Estimates, from a fitted model

# ML-estimated band gap [eV]; ML-estimated thermal conductivity k [W/(m K)]
CdSiAg2Se4 = 2.01, 0.430
MgTi2S5 = 0.86, 1.81
Sr0.2Ca0.8Fe2As2 = 0.30, 2.56
Cd0.75Zn1.25AsO5 = 3.76, 2.52
Sr2.25Ca0.75V2O8 = 3.55, 1.98
GdLi3Ag2In4Se10 = 1.65, 0.70
YbSc2C2IO5 = 2.57, 3.54
CsRhO2 (R-3m) = 1.70, 3.92
Mo2H2Se2O11 = 3.36, 1.80
CoZr0.91Ti0.09O3 = 2.56, 3.34
Hg0.3Ba0.7Se = 2.06, 0.66
BiOBr0.7I0.3 = 1.98, 0.87
Hg1.3Cd0.7GeSe4 (I-4) = 1.45, 0.72
CaF3K = 10.86, 4.44
As0.94Sb0.06 = 0.77, 3.01
Gd2Sc2NiS7 = 1.21, 1.39
Rb3CdGa5Si7Se24 = 2.67, 0.69
Cs3Nb2Al3O11 = 4.91, 1.43
K2Al3AgSe6 = 2.76, 0.72
Sr0.7Ba0.3MgC2O6 = 6.59, 2.40
TiAg4Se4 = 1.28, 0.361
Mg3Nd2O5Cl2 (I4/mmm) = 5.45, 3.12
Sn0.9Si0.1Se = 0.92, 0.83
Ca2ZnO2F2 = 5.19, 3.28
Li0.5GeBa1.3125Pb0.4375S4 = 2.54, 0.67
Tl2Mg3Te4 = 1.84, 0.76
Dy3InSe6 = 1.68, 0.92
Al0.0004Ga0.0096In0.01Sn1.01Te = 0.25, 2.63
K3LaCl6 = 6.43, 1.04
PdS1.75O0.25 = 1.05, 9.8
NaGaS2 = 3.55, 3.50
V2Fe3O8 = 0.88, 4.21